Machine-learning estimates, not calculations

ML-r2SCAN+rVV10 gives TiAl(101) on SrO(001) (rock salt structure) (remark: this method failed a lab check: a work of adhesion's change between two substrates) a reversible work per unit area to separate the interface into two free surfaces of 1.06 J m-2.
ML-r2SCAN+rVV10 gives cubic Ge(111) on an orthorhombic InI(010) substrate a work per unit area to separate the interface into two free surfaces of 0.76 J m-2.
ML-r2SCAN+rVV10 gives tetragonal ZrH₂(101) on an orthorhombic PtGe₂(110) substrate a work per unit area to separate the interface into two free surfaces of 1.77 J m-2.
ML-r2SCAN+rVV10 predicts that cubic BaNbO₃(100) on a tetragonal Ba₄Sb₂O(001) substrate (remark: this method failed a lab check: work of separation) has a work per unit area to separate the interface into two free surfaces of 0.95 J m-2.
ML-r2SCAN+rVV10 predicts that C2/c Nb2O5(100) on Immm Rb2PtS2(011) has a work per unit area to separate the interface into two free surfaces of 0.56 J m-2.
ML-r2SCAN+rVV10 gives α-Ti₃AlC₂(0001) on a zircon-type NbBO₄(110) substrate (remark: this method failed a lab check: work of separation) a work per unit area to separate the interface into two free surfaces of 3.82 J m-2.
ML-r2SCAN+rVV10 gives P-6m2 WC(10-10) on R-3 CaPdF6(01-12) (remark: this method failed a lab check: work of separation) a work per unit area to separate the interface into two free surfaces of 0.97 J m-2.
ML-r2SCAN+rVV10 gives rock-salt InTe(111) on a cubic LiZn(111) substrate a work per unit area to separate the interface into two free surfaces of 1.4 J m-2.
ML-r2SCAN+rVV10 gives tetragonal TaP(001) on a hexagonal Ti₅Si₃(101̄0) substrate a work per unit area to separate the interface into two free surfaces of 4.6 J m-2.
ML-r2SCAN+rVV10 predicts that Pm-3m HfRu(100) on Cmcm AgCuS(100) (remark: this method failed a lab check: work of separation) has a work per unit area to separate the interface into two free surfaces of 2.98 J m-2.
ML-r2SCAN+rVV10 gives cubic LaRu₂(110) on a hexagonal LiO(112̄0) substrate (remark: this method failed a lab check: work of separation) a work per unit area to separate the interface into two free surfaces of 4.99 J m-2.
ML-r2SCAN+rVV10 predicts that rock-salt LaBi(100) on a cubic ScPd₃(110) substrate has a work per unit area to separate the interface into two free surfaces of 2.18 J m-2.